Estimated by a model fitted to DFT

4H-SiC, (F$_{\mathrm{i}}$–B$_{\mathrm{C}}$) defect complex by estimated DFT-HSE06 → pairing energy (positive means attraction) for p-type limit, E$_F$ = E$_v$ 2.4 eV